| Formula | Method | Remark | Schottky barrier to the conduction band [eV] |
|---|---|---|---|
| VH2(110) contact to AlGaAs2(100) [zincblende (110)] | ML-r²SCAN+rVV10 with HSE06 band edges | this method failed a lab check | 0.92 |
| Pd4Se(001) contact to BeTe(110) | ML-r²SCAN+rVV10 with HSE06 band edges | this method failed a lab check | 1.54 |
| Imm2 Cu2GeTe3(121) on Pnma TcP3(100) | ML-r²SCAN+rVV10 with HSE06 band edges | this method failed a lab check | 0.30 |
| VH2(111) contact to Mg2SiO4(101) | ML-r²SCAN+rVV10 with HSE06 band edges | this method failed a lab check | 3.50 |
| MgAu(110) contact to MgAl2C2(10-11) | ML-r²SCAN+rVV10 with HSE06 band edges | this method failed a lab check | 1.81 |
| Al(100) contact to OsAs2(010) | ML-r²SCAN+rVV10 with HSE06 band edges | this method failed a lab check | 0.11 |
| NiSi(001) contact to SrCN2(01-12) | ML-r²SCAN+rVV10 with HSE06 band edges | this method failed a lab check | 1.40 |
| Hf2Ge(211) contact to As2Te3(100) | ML-r²SCAN+rVV10 with HSE06 band edges | this method failed a lab check | 0.25 |
| P-3m1 Ag2F(10-10) on F-43m AlSb(100), fit 2 | ML-r²SCAN+rVV10 with HSE06 band edges | this method failed a lab check | 1.33 |
| Ta2Ni(101) contact to CaMg2As2(10-11) | ML-r²SCAN+rVV10 with HSE06 band edges | this method failed a lab check | 0.50 |
| Al(110) contact to Ge2As2Te5(0001) | ML-r²SCAN+rVV10 with HSE06 band edges | this method failed a lab check | -0.01 |
| Ni3Sn4(001) contact to ZnTe(100), fit 2 | ML-r²SCAN+rVV10 with HSE06 band edges | this method failed a lab check | 1.40 |
| NbAu2(11-20) contact to ZnAl2S4(100) | ML-r²SCAN+rVV10 with HSE06 band edges | this method failed a lab check | 1.16 |
| ZrRh3(110) contact to cubic CsPbBr3(100) | ML-r²SCAN+rVV10 with HSE06 band edges | this method failed a lab check | 0.65 |
| ZrSiSe(001) contact to InGaAs2(001) [zincblende (100)] | ML-r²SCAN+rVV10 with HSE06 band edges | this method failed a lab check | 0.66 |
| Fd-3m HfMo2(111) on P-3m1 BaMg2P2(10-11), fit 4 | ML-r²SCAN+rVV10 with HSE06 band edges | this method failed a lab check | 0.14 |